Estimates for ideal, clean interfaces

Q: What does ML-estimated r2SCAN+rVV10 give for the MgPd(111)/Co2Si(100) interface?
A: The work of separation is 3.52 J/m².